Surrogate-model predictions

P-6m2 NbN(10-11) grown on P31c Si3N4(10-10) by ML-r2SCAN+rVV10 (remark: this method failed a lab check: work of separation) → work of separation W_sep 3.21 J/m²
TiAl(101) on Si3N4(0001) (α-silicon nitride structure) by ML-r2SCAN+rVV10 (remark: this method failed its lab check) → work of separation W_sep 2.88 J/m²
Pm-3m TiRe(111) grown on Pm-3m SrTiO3(110) by ML-r2SCAN+rVV10 (remark: this method failed a lab check: work of separation) → work of separation W_sep 2.15 J/m²
YAlO3(010)–CuPd(110) interface by ML-r2SCAN+rVV10 (remark: this method failed a lab check: a work of adhesion's change between two substrates) → work of separation W_sep 1.9 J/m²
Fm-3m Co(110) grown on P-43m Cu3VS4(110) by ML-r2SCAN+rVV10 (remark: this method failed a lab check: work of separation) → work of separation W_sep 2.15 J/m²
P-62m Pd2Ge(10-10) on P21/c LaVO4(001) by ML-r2SCAN+rVV10 (remark: this method failed a lab check: work of separation) → work of separation W_sep 0.9 J/m²
Fddd BaAu2P4(001) grown on P-3m1 Nd2O3(0001) by ML-r2SCAN+rVV10 → work of separation W_sep 0.86 J/m²
P63/mmc NiAs(10-11) grown on P6/mmm YSi2(10-11) by ML-r2SCAN+rVV10 → work of separation W_sep 2.14 J/m²
Im-3m Fe(100) grown on I-43d Y2C3(100) by ML-r2SCAN+rVV10 → work of separation W_sep 2.54 J/m²
P-6m2 LiPd(0001) grown on Pnma TiSi(001) by ML-r2SCAN+rVV10 → work of separation W_sep 3.3 J/m²
I-42d SiO2(110) grown on R-3m RbTmO2(10-14) by ML-r2SCAN+rVV10 → work of separation W_sep 1.62 J/m²
P42/mnm V8N(110) grown on Fm-3m SrS(100) by ML-r2SCAN+rVV10 (remark: this method failed a lab check: work of separation) → work of separation W_sep 1.32 J/m²